Surrogate-model predictions

formula, space group, case, theory, result
wurtzite GaN, -, interstitial Be neighboring a N antisite on the Ga site (Beᵢ–N_Ga), ML-estimated HSE06, pairing energy for Fermi level at the conduction band minimum (energy cost of separating the pair) 4.12 eV
HfZrO₄, Pc, "interstitial Cr (Crᵢ) diffusion, ordered ferroelectric, charge state +6", ML-predicted r²SCAN, migration barrier 2.48 eV